Machine-learning estimates for real and hypothetical materials (not calculations)

ML-HSE06 + spin-orbit coupling run on Al0.1875In0.8125P/GaP0.875As0.125, coherently strained to (001)-oriented GaAs (remark: this method failed a lab check) finished: conduction band offset (GaAs0.125P0.875 relative to In0.8125Al0.1875P) = -0.03 eV